CaPt$_{2}$Fe$_{2}$ (No. 189)
functional: ML-DFT-r2SCAN
Debye temperature T$_{D}$: 259 K